Surrogate-model predictions

Compound & Theory & Remark & Result \\
\hline
TmAu(110)/Pt(100) stack & surrogate r2SCAN+rVV10 & - & work of separation per unit area 4.56 J/m² \\
Fddd TiGe2(010) on P63/mmc Nd(0001) & surrogate r2SCAN+rVV10 & - & work of separation per unit area 2.41 J/m² \\
Cu(111)/PbSb2O6(11-20) stack & surrogate r2SCAN+rVV10 & this method failed a lab check: work of separation & work of separation per unit area 1.42 J/m² \\
TiTe2(0001)/Yb(111) stack & surrogate r2SCAN+rVV10 & - & work of separation per unit area 1.9 J/m² \\
Pm-3m ThTe(111) on Fm-3m SrF2(111) & surrogate r2SCAN+rVV10 & this method failed a lab check: work of separation & work of separation per unit area 0.67 J/m² \\
Ir(001) on MoSi2(001) (molybdenum disilicide structure) & surrogate r2SCAN+rVV10 & this method has passed no lab check, and failed one on pairs that react & interface separation energy 5.36 J/m² \\
Al(111)/YGa2(10-11) stack & surrogate r2SCAN+rVV10 & - & work of separation per unit area 1.77 J/m² \\
P63/mmc Ru2B3(10-12) on P42/mnm GeO2(100) & surrogate r2SCAN+rVV10 & this method failed a lab check: work of separation & work of separation per unit area 1.64 J/m² \\
β-W(111)/NiSb(0001) stack & surrogate r2SCAN+rVV10 & - & work of separation per unit area 5.36 J/m² \\
Zr(0001)/YI3(0001) stack & surrogate r2SCAN+rVV10 & this method failed a lab check: work of separation & work of separation per unit area 0.61 J/m² \\
InTe(110)/Ag2SiO3(011) stack & surrogate r2SCAN+rVV10 & this method failed a lab check: work of separation & work of separation per unit area 1.42 J/m² \\
RbO(001)/Ba2ZnN2(001) stack & surrogate r2SCAN+rVV10 & - & work of separation per unit area 0.38 J/m² \\
TaSb2(10-1)/TiIr3(100) stack & surrogate r2SCAN+rVV10 & - & work of separation per unit area 3.08 J/m² \\
AlB2(10-11)/NaInSe2(10-14) stack & surrogate r2SCAN+rVV10 & this method failed a lab check: work of separation & work of separation per unit area 0.79 J/m² \\
P-4m2 AlInAs2(001) [zincblende (100)] on Pm-3m K3OI(100) & surrogate r2SCAN+rVV10 & - & work of separation per unit area 1.19 J/m² \\
NiSb(10-11)/LaCuOSe(102) stack & surrogate r2SCAN+rVV10 & this method failed a lab check: work of separation & work of separation per unit area 1.41 J/m² \\
CdTe(110)/AgCd2GaS4(100) stack & surrogate r2SCAN+rVV10 & - & work of separation per unit area 0.41 J/m² \\
Fe(110)/Ru5Si3(110) stack & surrogate r2SCAN+rVV10 & - & work of separation per unit area 4.89 J/m² \\
CaO2(001)/K2O(111) stack & surrogate r2SCAN+rVV10 & - & work of separation per unit area 0.44 J/m² \\
Rb2HgO2(001)/CaHI(001) stack & surrogate r2SCAN+rVV10 & - & work of separation per unit area 0.19 J/m² \\
Pnma Nb2C(100) on R-3m Y2C(0001) & surrogate r2SCAN+rVV10 & - & work of separation per unit area 2.31 J/m² \\
Ni3Sn4(100)/CuAu(001) stack & surrogate r2SCAN+rVV10 & - & work of separation per unit area 3.17 J/m² \\
SrTiO3(100)/Cu2CdGeTe4(001) stack & surrogate r2SCAN+rVV10 & - & work of separation per unit area 0.68 J/m² \\
SrPd5(0001)/WTe2(001) stack & surrogate r2SCAN+rVV10 & - & work of separation per unit area 1.52 J/m² \\
CuZn(110)/fluorite-structured SrF2(111) & surrogate r2SCAN+rVV10 & this method failed a lab check: a work of adhesion's change between two substrates & interface separation energy 0.39 J/m² \\
Nb(111)/YGa2(0001) stack & surrogate r2SCAN+rVV10 & - & work of separation per unit area 3.16 J/m² \\
NdCd(110)/GaAs(110) stack & surrogate r2SCAN+rVV10 & this method failed a lab check: work of separation & work of separation per unit area 1.89 J/m² \\
R-3m Bi3Se4(0001) on R-3m CaCN2(01-12) & surrogate r2SCAN+rVV10 & this method failed a lab check: work of separation & work of separation per unit area 0.29 J/m² \\
Tc(10-10)/LaSeF(10-10) stack & surrogate r2SCAN+rVV10 & this method failed a lab check: work of separation & work of separation per unit area 0.73 J/m² \\
Ho(10-10)/V3Sb(100) stack & surrogate r2SCAN+rVV10 & - & work of separation per unit area 3.06 J/m² \\
I-43m Li3NbO4(100) on Pm-3m Mg3NF3(100) & surrogate r2SCAN+rVV10 & - & work of separation per unit area 1.82 J/m² \\
Nb2C(011)/Ti2InN(0001) stack & surrogate r2SCAN+rVV10 & - & work of separation per unit area 3.66 J/m² \\